Surrogate-model predictions

- cubic La2O3(110) covered by orthorhombic TaB(010): surrogate r2SCAN+rVV10 (remark: this method failed a lab check: work of separation) work of separation W_sep 1.8 J m⁻²
- tetragonal AgAuF4(100) covered by cubic Rh(100): surrogate r2SCAN+rVV10 (remark: this method failed a lab check: work of separation) work of separation W_sep 2.3 J m⁻²